ML-r2SCAN meta-GGA predicts that a film of Mg3La on ZnO(000-1) has an interface energy per unit area of -6.8 J/m2.
ML-r2SCAN meta-GGA gives Sr3LaV2Sb6 (space group #57) an enthalpy of formation of -0.9 eV per atom.